Formula & Symmetry & Case & Method & Remark & Result \\
\hline
ScAlP(1 0 1) slab & Cmme, #67 & - & ML-r2SCAN+rVV10 & - & work function 3.96 eV \\
TiW$_2$C$_3$ & R$\bar{3}$m, #166 & diffusion of interstitial W, path: the easiest & ML-r2SCAN on a learned potential's paths & - & E$_m$ 1.06 eV \\
C$_{13}$H$_{14}$O$_2$S$_2$ & P$\bar{1}$, #2 & - & ML-r2SCAN & - & κ$_L$ (avg., isotopically pure, 300 K, r2SCAN-BTE) 1.46 W m⁻¹ K⁻¹ \\
ScTaGe & I4/mmm, #139 & - & ML-r2SCAN & - & predicted E$_g$ 0.00 eV \\
Li$_2$(OH)I & Pnma, #62 & Ho substitutional on Li & ML-r2SCAN with HSE06 band edges & further charges may be stable; 4f levels left out & E(0/−) - E$_{VBM}$ 5.20 eV \\
Te$_{0.47}$As$_{0.34}$Se$_{0.19}$ glass & - & - & an ML model of a learned potential & - & density 5.13 g/cm³ \\
YNbGe$_2$(0 1 2) slab & Pnma, #62 & - & ML-r2SCAN+rVV10 & - & work function 3.80 eV \\
RhGa(1 1 0) slab & P4/n, #85 & - & ML-r2SCAN & - & work function 4.73 eV \\